Neither calculated nor measured, every value below is a machine-learned model's estimate of what the named method would find. Some random noise has been added.

In the ML-estimated DFT-r2SCAN description of Bi occupying one Si site at the YGa₆/Si(001) interface (remark: an idealized interface), the minimum segregation energy (interface minus semiconductor interior, at the most favourable site) is about -0.85 eV.
If ML-estimated DFT-r2SCAN is used for O at an interstitial site at the interface that Si(111) forms with TiAl₂ (remark: an idealized interface), the resulting interface segregation energy (lowest-energy interface site minus semiconductor bulk site) is about -0.7 eV.
In ML-estimated DFT-r2SCAN, the segregation energy (dopant energy at the best interface site minus that inside the semiconductor) associated with the ZrAg/Si(001) heterointerface hosting N substituting for Si (remark: an idealized interface) is -3.80 eV.
When an extra Zr atom between lattice sites at the Ge(001) face beneath a layer of ZrGe₂ (C49) (remark: an idealized interface) is treated with ML-estimated DFT-r2SCAN, the segregation energy (minimum dopant energy over interface sites minus its energy within the semiconductor) is -3.6 eV.
Result for substitutional N where CuTe (relaxed from COD 1526237) meets Si(110) (remark: an idealized interface), ML-estimated DFT-r2SCAN level, segregation energy per atom (most stable interface position minus a position inside the semiconductor): -3.9 eV.
The entry for substitutional Bi on the Si site at the Si(111) face beneath a layer of NbPt₂ (remark: an idealized interface) records the ML-estimated DFT-r2SCAN dopant segregation energy as about -1.1 eV.
Method: ML-estimated DFT-r2SCAN; property: dopant segregation energy (best interface site relative to the semiconductor interior, negative if the interface is preferred); structure: substitutional Sn in the interfacial region of Rh (fcc)/Si(001) (remark: an idealized interface); value: about -0.41 eV.
The dopant segregation energy (positive if the dopant prefers the semiconductor interior to every interface site) obtained with ML-estimated DFT-r2SCAN for a single Fe interstitial at the interface of WSi₂ on SiGe(001) (remark: an idealized interface) is -2.5 eV.
Our ML-estimated DFT-r2SCAN estimate of the segregation energy (minimum dopant energy over interface sites minus its energy within the semiconductor) for an extra B atom between lattice sites at the plane of contact between Ti₂Pd and SiGe(001) (remark: an idealized interface) is -2.73 eV.
Note on B occupying one Si site at the junction of Cu and Si(001) (remark: an idealized interface): minimum segregation energy (interface minus semiconductor interior, at the most favourable site) with ML-estimated DFT-r2SCAN is -0.6 eV.
Method: ML-estimated DFT-r2SCAN; property: segregation energy (dopant energy at the best interface site minus that inside the semiconductor); structure: an interstitial Zn atom at an interface site in the Zr₀.₆Tm₀.₄O₁.₅₄N₀.₁₇/Si(001) stack (remark: an idealized interface; a learned potential made the glass); value: -4.5 eV.
ML-estimated DFT-r2SCAN segregation energy per atom (most stable interface position minus a position inside the semiconductor) for a single Al interstitial where Sr (fcc) meets Si(110) (remark: an idealized interface): -2.34 eV.
What does ML-estimated DFT-r2SCAN give for the segregation energy of the Sn-on-Si substitution at the Si(110) face beneath a layer of Mo₃Si (remark: an idealized interface)? -0.6 eV.
The predicted dopant segregation energy for F at an interstitial site at the junction of SrO and SiGe(001) (remark: an idealized interface; a learned potential made the glass), using ML-estimated DFT-r2SCAN, is -1.89 eV.
